Machine-learning estimates, not calculations

According to surrogate r2SCAN+rVV10, Hf<sub>2</sub>S (0001) [P6<sub>3</sub>/mmc]/InN (0001)A [P6<sub>3</sub>mc] (remark: this method failed a lab check: work of separation) has an interfacial work of separation of 4.1 J/m2. According to surrogate r2SCAN+rVV10, WS<sub>2</sub> (0001) [P6<sub>3</sub>/mmc]/AgCoO<sub>2</sub> (0001) [P6<sub>3</sub>/mmc] has an interfacial work of separation of 1 J/m2. At the surrogate r2SCAN+rVV10 level, ScRh<sub>3</sub> (111) [Pm-3m]/LiPd (0001) [P-6m2] shows an interfacial work of separation of 3.4 J/m2. According to surrogate r2SCAN+rVV10, Hf(0001) on MgB2(10−11) (aluminium diboride structure) (remark: this method has passed no lab check, and failed one on pairs that react) has an interfacial work of separation of 4.1 J/m2.